Mg3Tl3AgTe2As2P2 [P-4m2], (001) surface, from the bulk band edges by ML-HSE06 => electron affinity χ 4.19 eV
BaCu(CO3)2 [Pmn21], (100) surface, from the bulk band edges by ML-HSE06 => electron affinity χ 3.95 eV